- Sr2Si2Te2Mo4O21 (space group P21): ML-DFT-r2SCAN longitudinal piezoelectric e constant maximised over direction 0.6 C m⁻²
- Ag2ZnIn2Se5 (space group Cm): ML-DFT-r2SCAN longitudinal piezoelectric e constant maximised over direction 0.2 C m⁻²
- Ac3NiInS7 (space group P2_1): ML-r2SCAN and HSE06 longitudinal piezoelectric e constant maximised over direction 0.9 C m⁻²
- kilchoanite (Ca3Si2O7): ML-DFT-r2SCAN longitudinal piezoelectric e constant maximised over direction 0.3 C m⁻²